## Ca2ZnMoO6 (I4/m)
ML-DFT (r2SCAN) results
remark: without LO-TO splitting
highest zone-center phonon frequency: 805 cm-1

## O5 Se1 Ti1 (C2/c)
ML-DFT (r2SCAN) results
remark: without LO-TO splitting
highest zone-center phonon frequency: 991 cm-1

## Na2AgPS4 (P21)
ML-DFT (r2SCAN) results
remark: without LO-TO splitting
highest zone-center phonon frequency: 554 cm-1

## ZnCl2 (zinc dichloride) (P213)
ML-PBE0 results
remark: without LO-TO splitting
highest zone-center phonon frequency: 332 cm-1

## Ga5 O1 P3 Te2 (Pmm2)
ML-DFT (r2SCAN) results
remark: without LO-TO splitting
highest zone-center phonon frequency: 553 cm-1

## Cu1 In1 Se3 Zr1 (P21/m)
ML-DFT (r2SCAN) results
remark: without LO-TO splitting
highest zone-center phonon frequency: 232 cm-1

## Bi3 S4 Sb3 Te3 Tm2 Zn4 (P21/c)
ML-hybrid DFT (HSE06) results
remark: without LO-TO splitting
highest zone-center phonon frequency: 333 cm-1

## Ca3WO6 (tricalcium tungstate) (R3)
ML-hybrid DFT (HSE06) results
remark: without LO-TO splitting
highest zone-center phonon frequency: 811 cm-1